Calculated results with some random noise added

formula  space group  case  theory  E_b for neutral defects (isolated defects minus complex) [eV]
HfO2  Pca21  F on O's site next to Ti on Hf's site  approximate HSE06 hybrid DFT  2.51